# Estimates from a network trained on simulations for possibly hypothetical materials (not first-principles results)

compound & method & electron barrier [eV] \\
\hline
Li$_2$SiO$_3$(100)/Cr(110) interface & ML-r2SCAN+rVV10 with HSE06 band edges & 2.49 \\
Co(0001) on BaF2(111) (fluorite structure) & ML-r2SCAN+rVV10 with HSE06 band edges & 3.29 \\
LiTaO$_3$(11$\bar{2}$0)/Ir(001) interface & ML-r2SCAN+rVV10 with HSE06 band edges & 1.94 \\
NaTaO$_3$(120)/Ag(001) interface & ML-r2SCAN+rVV10 with HSE06 band edges & 0.04 \\
SnO$_2$(100)/In(101) interface & ML-r2SCAN+rVV10 with HSE06 band edges & -0.67 \\
Ca-terminated CaTiO$_3$(010)/Bi(0001) interface & ML-r2SCAN+rVV10 with HSE06 band edges & 2.04 \\
zinc blende-structured SiC(110)/Cu$_3$Au(111) interface & ML-r2SCAN+rVV10 with HSE06 band edges & 0.64 \\
β-silicon nitride-structured Si$_3$N$_4$(10$\bar{1}$0)/Ce(001) interface & ML-r2SCAN+rVV10 with HSE06 band edges & 2.97 \\
Au(111) on Hf-ended SrHfO3(010) (orthorhombic perovskite structure) & ML-r2SCAN+rVV10 with HSE06 band edges & 3.30 \\
Zn(0001) on GeO2(110) (rutile structure) & ML-r2SCAN+rVV10 with HSE06 band edges & 0.22 \\
MgO(110)/Ca(111) interface & ML-r2SCAN+rVV10 with HSE06 band edges & 2.09 \\
Ni(111) on SnO(001) (litharge structure) & ML-r2SCAN+rVV10 with HSE06 band edges & -0.21 \\